{"compound": "Lu₃AsSe₃", "space_group": "I4₁32", "system": "at 300 K", "method": "ML-r²SCAN", "isotope-pure lattice thermal conductivity (LTC) [W/m·K]": 3.7}
{"compound": "Cd₂H₂S₂ICl", "space_group": "P6₃mc", "method": "ML-r²SCAN", "direction-averaged phonon thermal conductivity of the isotopically pure crystal at 300 K from the Boltzmann transport equation with r2SCAN [W/m·K]": 1.14}
{"compound": "FeGeO₄H", "space_group": "Cc", "system": "at 300 K", "method": "ML-r²SCAN", "isotope-pure lattice thermal conductivity (LTC) [W/m·K]": 11.7}
{"compound": "Cs₄CuH₁₂PdAu₂", "space_group": "P-1", "method": "ML-r²SCAN", "direction-averaged phonon thermal conductivity of the isotopically pure crystal at 300 K from the Boltzmann transport equation with r2SCAN [W/m·K]": 0.60}
{"compound": "Rb3AgBe2F8", "space_group": "P-3m1", "system": "at 300 K", "method": "ML-r²SCAN", "isotope-pure lattice thermal conductivity (LTC) [W/m·K]": 0.80}
{"compound": "CrNbGeO₆", "space_group": "P4₂nm", "system": "at 300 K", "method": "ML-r2SCAN+U", "isotope-pure lattice thermal conductivity (LTC) [W/m·K]": 14.2}
{"compound": "Ag2CdGeTe2S2", "space_group": "C2", "system": "at 300 K", "method": "ML-r2SCAN+rVV10", "isotope-pure lattice thermal conductivity (LTC) [W/m·K]": 0.51}
{"compound": "Te₁₆O₃₃", "space_group": "P1", "method": "ML-r²SCAN", "direction-averaged phonon thermal conductivity of the isotopically pure crystal at 300 K from the Boltzmann transport equation with r2SCAN [W/m·K]": 1.13}
{"compound": "Ca5Zn4V6O24", "space_group": "P42/nmc", "system": "at 300 K", "method": "ML-r2SCAN+U", "isotope-pure lattice thermal conductivity (LTC) [W/m·K]": 1.74}
{"compound": "HgRbCsSiS₄", "space_group": "C2/c", "method": "ML-r²SCAN", "direction-averaged phonon thermal conductivity of the isotopically pure crystal at 300 K from the Boltzmann transport equation with r2SCAN [W/m·K]": 0.38}
{"compound": "calcium manganese oxide (Ca₃Mn₂O₈)", "space_group": "Cmce", "system": "at 300 K", "method": "ML-r2SCAN+U", "isotope-pure lattice thermal conductivity (LTC) [W/m·K]": 2.31}
{"compound": "Si₃GeS₄", "space_group": "Pm", "system": "at 300 K", "method": "ML-r2SCAN+rVV10", "isotope-pure lattice thermal conductivity (LTC) [W/m·K]": 7.3}
{"compound": "NaGa3", "space_group": "I-4m2", "system": "at 300 K", "method": "ML-r²SCAN", "isotope-pure lattice thermal conductivity (LTC) [W/m·K]": 1.22}
{"compound": "Ga₃AcPoSe₃F₄", "space_group": "P2₁/m", "method": "ML-r²SCAN", "direction-averaged phonon thermal conductivity of the isotopically pure crystal at 300 K from the Boltzmann transport equation with r2SCAN [W/m·K]": 2.05}
{"compound": "aluminum iridium sulfide (AlIr₃S₆)", "space_group": "R3", "system": "temperature: 300", "method": "ML-r²SCAN", "direction-averaged phonon thermal conductivity of the isotopically pure crystal at 300 K from the Boltzmann transport equation with r2SCAN [W/m·K]": 17.7}
{"compound": "Y7ErSe4S2N4", "space_group": "P-1", "method": "ML-r²SCAN", "direction-averaged phonon thermal conductivity of the isotopically pure crystal at 300 K from the Boltzmann transport equation with r2SCAN [W/m·K]": 4.3}